Estimates from a network trained on simulations for possibly hypothetical materials.

CaNbO3F(1 0 0) (C2/m, #12), from the bulk band edges by ML-HSE06 hybrid DFT → ionisation energy 8.15 eV
SrCa3CuO5 (R3m, #160) by ML-HSE06 hybrid DFT → predicted band gap 2.76 eV
Cs3TaHg6S10 (Cmc2_1, #36) by ML-r2SCAN+rVV10 → formation energy from the elements -0.73 eV/atom
La2Y4Ge5 (Cmcm, #63) by ML-r2SCAN meta-GGA → resistivity ρ at 300 K 134 micro-ohm cm
Pb2P2S6 (P21/c), (10-1) surface by ML-r2SCAN+rVV10 → surface energy σ 0.31 J m⁻²
Ru(0001)/CaWO4(001) (scheelite type) stack by ML-r2SCAN+rVV10 with HSE06 band edges → Schottky barrier height for electrons 1.46 eV
MgCo2Se4(3 1 -3) (Cm, #8) by ML-r2SCAN meta-GGA → surface energy σ 0.57 J m⁻²
BeF2(10-10)/GaAs(110) interface by ML-r2SCAN+rVV10 with HSE06 band edges → valence band offset ΔEv (positive if lower in GaAs) -6.67 eV
Na2CaI4 (Cmmm) by ML-r2SCAN and r2SCAN+rVV10 → static relative permittivity 6.18
TlV3O8 (P21/m) by ML-r2SCAN meta-GGA → isotopically pure average lattice thermal conductivity at 300 K (r2SCAN, BTE) 1.24 W m-1 K-1
amorphous gallium-silicon-selenium (7 at.% Ga, 31 at.% Si and 62 at.% Se) by ML-r2SCAN+D3 (remark: a learned potential made the glass) → formation energy per atom -0.40 eV/atom
SbS2I2 in bilayer form by ML-r2SCAN+rVV10 (remark: this method failed a lab check) → interfacial work of separation 0.222 J m⁻²
Nb4MnSi3 (I4/mcm), (310) surface by ML-r2SCAN meta-GGA → electron work function 4.13 eV
AlSbO3 (P212121), (100) surface by ML-r2SCAN meta-GGA → surface energy σ 0.73 J m⁻²
Sc10Be5Co12Cu8Si5 (P4/mmm, #123) by ML-r2SCAN meta-GGA → plasma energy ħω_p 2.31 eV
BaHfPdTe7 (P21/c), (12-1) surface, from the bulk band edges by ML-HSE06 hybrid DFT → ionisation energy 4.92 eV
Mo7C2(1 0 -1) (P2_1/c, #14) by ML-RPBE → Ead of N using RPBE -1.62 eV
Na2HfSi2O7 (P-1, #2), ytterbium substituting for hafnium (Yb_Hf), in the growth environment that most promotes this defect by ML-r2SCAN with HSE06 band edges (remark: further charges may be stable) → defect formation energy at mid-gap 0.48 eV
TbNi6Ga4 (R-3m, #166) by ML-r2SCAN, quasi-harmonic to first order → direction-averaged linear expansion coefficient αL(300 K) computed with the r2SCAN functional 13.6 ppm/°C
interface of AlAs0.125Sb0.875 with In0.375Ga0.625As on GaSb(110) by ML-HSE06+SOC (remark: this method failed a lab check) → conduction band offset ΔEc (positive if lower in AlAs0.125Sb0.875) -1.47 eV
amorphous SiO2/HfO2 gate stack with 75% Yb–25% Ce oxide dipole layer by ML-r2SCAN meta-GGA (remark: a learned potential made the glass; this method failed a lab check; the HfO2 is largely crystalline) → threshold voltage shift ΔVth -0.298 V
C6H4TlNO3 (P21/c) by ML-r2SCAN+rVV10 → predicted band gap 2.86 eV
MgScAlSe4 (Imma) by ML-r2SCAN meta-GGA → hole eff. mass 0.82 m_0
cobalt-tantalum glass (92 at.% Co and 8 at.% Ta) by ML-r2SCAN meta-GGA (remark: a learned potential made the glass) → mass per unit volume 9.98 g cm⁻³
Nb2GaBa (P6_3/mmc, #194), neutral barium vacancy (V_Ba), at the Ba-rich extreme by ML-r2SCAN meta-GGA → formation enthalpy 1.69 eV
Hf3Ni on a SiO2 substrate by ML-r2SCAN meta-GGA (remark: a learned potential made the glass; this method failed a lab check) → gate electrode EWF 3.68 eV
Y2SnS5 (Pnma, #62), temp. 300 K by ML-r2SCAN meta-GGA → lattice thermal conductivity κl in the absence of isotopic disorder 3.02 W m-1 K-1
Zn2SiO4(21-31) covered by Ti9Se2(010) by ML-r2SCAN+rVV10 (remark: this method failed a lab check) → separation work 2.24 J m⁻²
Ba3Pb on an Al2O3 substrate by ML-r2SCAN meta-GGA (remark: a learned potential made the glass) → unrelaxed work of separation 2.21 J m⁻²
Pd5Pt6Zn (C2/m, #12) by ML-r2SCAN meta-GGA → formation energy from the elements -0.15 eV/atom
Ce6PuFe3N14 (R-3, #148) by ML-r2SCAN meta-GGA → plasma energy ħω_p 0.60 eV
Y2Mo2O7 (I4_1/a, #88) by ML-r2SCAN+U → mean linear CTE at 300 K 9.3 ppm/°C